{"formula": "GaRb2F5", "sg": "C2/c", "xc": "ML-HSE06 hybrid DFT", "predicted band gap [eV]": 7.93}
{"formula": "Sc2Lu2Rb3CsS8", "sg": "P4mm", "xc": "ML-HSE06 hybrid DFT", "predicted band gap [eV]": 2.67}
{"formula": "Sn4SSe3", "sg": "Cmc21", "xc": "ML-HSE06 hybrid DFT", "predicted band gap [eV]": 1.01}
{"formula": "BiAl7Sn8O28", "sg": "P1", "xc": "an ML model of an optimally tuned hybrid with spin-orbit coupling", "predicted band gap [eV]": 4.16}
{"formula": "C20H22I2N2O6AgS2", "sg": "P-1", "xc": "ML-HSE06 hybrid DFT", "predicted band gap [eV]": 2.73}
{"formula": "Nb4PuLi9B2Se2", "sg": "Cmmm", "xc": "ML-HSE06 hybrid DFT", "predicted band gap [eV]": 0.00}
{"formula": "NH4AuWSe4", "sg": "I-4", "xc": "ML-HSE06 hybrid DFT", "predicted band gap [eV]": 1.78}
{"formula": "Hf2Sc6Mg3Te16", "sg": "C2/m", "xc": "ML-HSE06 hybrid DFT", "predicted band gap [eV]": 0.90}
{"formula": "InZn2AgS4", "sg": "I-42m", "xc": "ML-GW (G0W0 from r²SCAN)", "predicted band gap [eV]": 2.33}
{"formula": "HfNpSr2S6", "sg": "P21/c", "xc": "ML-HSE06 hybrid DFT", "predicted band gap [eV]": 2.37}
{"formula": "Gd2O6Se", "sg": "I-42m", "xc": "ML-HSE06 hybrid DFT", "predicted band gap [eV]": 5.58}
{"formula": "GaRbS2", "sg": "C2/c", "xc": "ML-HSE06 hybrid DFT", "predicted band gap [eV]": 4.03}
{"formula": "YSnF7", "sg": "P21/c", "xc": "ML-HSE06 hybrid DFT", "predicted band gap [eV]": 7.68}
{"formula": "C16H19NO", "sg": "P-1", "xc": "ML-DD-r²SCANH with spin-orbit coupling", "predicted band gap [eV]": 5.72}
{"formula": "Ca24Co5InH36", "sg": "P-3", "xc": "ML-HSE06 hybrid DFT", "predicted band gap [eV]": 1.89}
{"formula": "BiKP4O12", "sg": "P21/c", "xc": "ML-HSE06 hybrid DFT", "predicted band gap [eV]": 6.53}
{"formula": "Ag2BaGeSe4", "sg": "I222", "xc": "ML-DD-RSH-CAM with spin-orbit coupling", "predicted band gap [eV]": 1.26}
{"formula": "NbAu6Ag3", "sg": "P21/m", "xc": "ML-HSE06 hybrid DFT", "predicted band gap [eV]": 0.00}
{"formula": "Zr7CeO16", "sg": "P-1", "xc": "ML-G0W0 with spin-orbit coupling", "predicted band gap [eV]": 4.40}
{"formula": "PdK2As4Se6S2", "sg": "P4/mmm", "xc": "ML-HSE06 hybrid DFT", "predicted band gap [eV]": 1.78}
{"formula": "Pb2MnO2Br2", "sg": "C2/m", "xc": "ML-HSE06 hybrid DFT", "predicted band gap [eV]": 2.95}
{"formula": "TaBeSr2O6", "sg": "Cmcm", "xc": "ML-HSE06 hybrid DFT", "predicted band gap [eV]": 0.00}
{"formula": "NiGeS3", "sg": "C2/m", "xc": "ML-G0W0 with spin-orbit coupling", "predicted band gap [eV]": 2.16}
{"formula": "Ti3Bi2K2O10", "sg": "Aea2", "xc": "ML-HSE06 hybrid DFT", "predicted band gap [eV]": 3.95}
{"formula": "RhMoTiZr", "sg": "P4mm", "xc": "ML-HSE06 hybrid DFT", "predicted band gap [eV]": 0.00}
{"formula": "CsTaF6", "sg": "R-3", "xc": "ML-G0W0 with spin-orbit coupling", "predicted band gap [eV]": 11.06}
{"formula": "RuCeO4", "sg": "Cmmm", "xc": "ML-HSE06 hybrid DFT", "predicted band gap [eV]": 1.47}
{"formula": "IrLu2O6", "sg": "P42/mnm", "xc": "ML-HSE06 hybrid DFT", "predicted band gap [eV]": 1.52}
{"formula": "Tl2ZrGe2SO6", "sg": "P-1", "xc": "ML-HSE06 with spin-orbit coupling", "predicted band gap [eV]": 3.03}
{"formula": "AlSc5Lu6O18", "sg": "Cm", "xc": "ML-HSE06 hybrid DFT", "predicted band gap [eV]": 5.55}
{"formula": "Al7GaSb8", "sg": "F-43m", "xc": "ML-GW (G0W0 from HSE06)", "predicted band gap [eV]": 1.60}
{"formula": "PtCa2H4", "sg": "Pmmn", "xc": "ML-HSE06 hybrid DFT", "predicted band gap [eV]": 1.70}